A fitted model's guesses for possibly hypothetical materials (not simulated directly)

Calculations on tellurium tetrafluoride (TeF₄) (P2₁2₁2₁) with ML-r²SCAN and r²SCAN+rVV10 yield an ε_s of 9.8.
Calculations on HfMnO₄ (Imma) with ML-r²SCAN+U, with HSE06's ε∞ yield an ε_s of 23.1.
With ML-r2SCAN, we obtain for BiMnSrF (P4/nmm) an ε_s of 15.4.
With ML-r2SCAN, we obtain for silver metaphosphate (AgPO₃) (C2/m) an ε_s of 7.8.
Calculations on HgBe2S3 (Cmc21) with ML-r²SCAN and r²SCAN+rVV10 yield an ε_s of 10.6.
Calculations on CrNdO₂ (R3̄m) with ML-r2SCAN yield an ε_s of 18.1.
Calculations on TiMnBa₂S₆ (Pm) with ML-r2SCAN yield an ε_s of 37.1.
Calculations on manganese metavanadate (MnV₂O₆) (C2/c) with ML-r²SCAN+U and HSE06 yield an ε_s of 8.8.